# Learned estimates of DFT results for materials that may not exist (not calculations)

ML-DFT (r2SCAN) gives Ba2AgO2Cl in R-3m a density-of-states mass of conduction electrons of 2.09 m₀.